1. amorphous Ti79Y21 oxide: ML-r2SCAN (remark: a learned potential made the glass) total dielectric constant (electronic + ionic) 28.7